A machine-learned model estimated all of the following values to approximate the stated functional; they are not calculations or measurements. Some random noise has been added.

The ML-HSE06 functional places the defect-pair binding energy (all species neutral, positive for attraction) for a defect pair in α-Al2O3 with the Sr-on-Al substitution next to the Te-on-O substitution at 1.5 eV.
In this work, the pair binding energy for a pair of adjacent defects in α-quartz SiO2 comprising one Se atom in place of a host O atom and a single Sn atom replacing Si (remark: all defects neutral) at the ML-HSE06 level is 1.0 eV.
For reference, the ML-HSE06 defect-pair binding energy (all species neutral, positive for attraction) for a defect pair in CdTe (F-43m) with an interstitial O atom next to an interstitial Pd atom is 1.0 eV.
This section concerns a single Al interstitial adjacent to the S-on-O substitution in tetragonal SrTiO3, whose defect binding energy (pair and separate parts all uncharged, positive means bound) in ML-HSE06 is 0.7 eV.
The table lists the ML-HSE06 binding energy (energy released when two neutral defects form a neutral pair) for P at a site normally held by S immediately neighbouring substitutional Br on the S site in monolayer WS2 as about 2.1 eV.
Within ML-HSE06, the pair stabilization energy (energy saved by combining two neutral defects into a neutral complex) for wurtzite AlN with an extra Au atom between lattice sites sitting right next to La substituting for Al comes to 0.5 eV.
This section concerns a pair of adjacent defects in LaAlO3 comprising the Ta-on-La substitution and Bi substituting for O, whose pair binding strength (energy by which the neutral pair lies below its separate neutral constituents) in ML-HSE06 is 6.1 eV.
Within ML-HSE06, the neutral-pair binding energy (positive when the pair is more stable than its separate neutral parts) for substitutional Al on the Ga site immediately neighbouring B on the In sublattice in InGaAs2 (P-4m2) comes to about 0.03 eV.
ML-HSE06 puts the pair binding energy (energy of the isolated neutral defects minus that of the neutral pair) for the nearest-neighbour configuration of one Ni atom in place of a host B atom and an interstitial Ru atom in BN (F-43m) at 2.4 eV.
The pair binding energy (energy of the isolated neutral defects minus that of the neutral pair) that ML-HSE06 assigns to Se on the P sublattice immediately neighbouring an interstitial Al atom in GaP (F-43m) is 0.0 eV.
With the ML-HSE06 functional, the neutral-state binding energy for one Mn atom in an interstitial position as a nearest neighbour of a single Be atom replacing Ga in zinc-blende GaSb works out to 1.47 eV.
Going by ML-HSE06, the pairwise binding energy for one Zn atom in an interstitial position next to Ag on the Sn sublattice in SnO (remark: all defects neutral) should be about 1.9 eV.
In ML-HSE06, the binding energy (separated minus paired, all defects neutral) associated with InP (F-43m) in which a vacant P site has captured the Ru_i defect is about 2.23 eV.
The binding energy (cost of moving the two defects far apart, all species neutral) for Zr at a site normally held by In adjacent to interstitial Ag in bixbyite In2O3, according to ML-HSE06, is -0.3 eV.
The ML-HSE06 number for the pair dissociation energy (energy needed to split the neutral pair into isolated neutral defects) of the Ag interstitial and Cu at a site normally held by W on neighbouring sites in bulk 2H-WSe2 is 1.6 eV.
